Sr2Cu2Si (Immm) by ML-DFT-PBEsol -> electronic density of states at the Fermi level N(EF) 0.36 per eV per atom